According to ML-r2SCAN, the lutetium copper oxide Lu3CuO5 in Pnma has a static relative permittivity of 13.1.
According to ML-r2SCAN, the cesium niobium vanadium oxide CsNbV6O18 in Pm has a static relative permittivity of 27.6.
At the ML-r2SCAN level, PrNdW2N6 in P1 shows a static relative permittivity of 40.9.
According to ML-r2SCAN, BBrN2Sr2 in Pnma has a static relative permittivity of 8.6.
At the ML-r2SCAN level, Fe2Ga4O21Pt4V2 in C2/c shows a static relative permittivity of 18.5.
At the ML-r2SCANh level, BeCu2GeS2Se2 in Pmn2_1 shows a static relative permittivity of 9.4.
At the ML-r2SCAN+U level, FePO4·2H2O in P2_1/c shows a static relative permittivity of 8.3.
According to ML-r2SCAN and r2SCAN+rVV10, GeSc2Te4 in Imma has a static relative permittivity of 58.2.